Surrogate-model predictions

germanium-I, P-Cu pair (P_Ge–Cu_i) by ML-estimated HSE (remark: shallow levels aren't counted) => (0/2+) transition level below the conduction band 0.22 eV
periclase (magnesium oxide), P-S pair (P_O–S_O) by ML-HSE (remark: shallow levels aren't counted) => (+/3+) transition level below the conduction band 5.18 eV
w-aluminum nitride, Ga-Ni pair (Ga_Al–Ni_i) by ML-estimated HSE (remark: shallow levels aren't counted) => (+/2+) double donor level below the conduction band 4.4 eV
theta-aluminum oxide [C2/m], As-Sc pair (As_Al–Sc_Al) by estimated HSE (remark: shallow levels aren't counted) => (0/+) donor level below the conduction band 3.36 eV